{"formula": "rhombohedral Sc8CN3S4", "sg": "R-3m, #166", "xc": "ML-r²SCAN", "E_form [eV atom⁻¹]": -1.98}
{"formula": "cubic IrP3(100) on monoclinic HfZrO4(001) [ferroelectric hafnia (100)]", "xc": "ML-r2SCAN+rVV10 with HSE06 band edges", "VBM of IrP3 relative to HfZrO4 [eV]": 4.49}
{"formula": "orthorhombic ScSi(010)/hexagonal WSe2(0001)", "xc": "ML-r2SCAN+rVV10", "remark": "this method failed a lab check", "interface separation energy [J/m2]": 0.74}
{"formula": "monoclinic GaAl2Sb3", "sg": "Cc, #9", "case": "point defect Ge_Sb", "xc": "ML-r2SCAN+rVV10 with HSE06 band edges", "remark": "further charges may be stable", "acceptor level (0/-1) above E_v [eV]": 0.02}
{"formula": "monoclinic Cs2KMn2In2Br9", "sg": "P2_1/m, #11", "xc": "ML-r2SCAN+U+rVV10", "effective mass of holes [m₀]": 2.89}
{"formula": "monoclinic CsCu2Mn3Te6", "sg": "C2/m, #12", "xc": "ML-r2SCAN+rVV10", "Drude plasma frequency [eV]": 2.41}
{"formula": "rhombohedral Sc5SbS4(01-12) surface", "sg": "R-3m, #166", "xc": "ML-RPBE", "E_ads(N) from RPBE [eV]": -0.37}
{"formula": "amorphous Zr0.44Ta0.21Co0.09P0.26", "xc": "ML-r²SCAN", "remark": "a learned potential made the glass", "density (d) [g/cm^3]": 8.41}
{"formula": "Yb3CuAg", "sg": "P-6", "xc": "ML-r²SCAN", "G-modulus [GPa]": 17.7}
{"formula": "V11Se16", "sg": "P-1", "xc": "ML-r2SCAN+rVV10", "remark": "without LO-TO splitting", "ω_max(Γ) [1/cm]": 300}
{"formula": "hexagonal BaLa2Ga6", "sg": "P6/mmm, #191", "xc": "ML-r²SCAN", "G-modulus [GPa]": 46.5}
{"formula": "tetragonal HoOCl (holmium oxychloride)", "sg": "P4/nmm, #129", "xc": "ML-r²SCAN", "remark": "4f levels left out", "predicted energy gap [eV]": 5.54}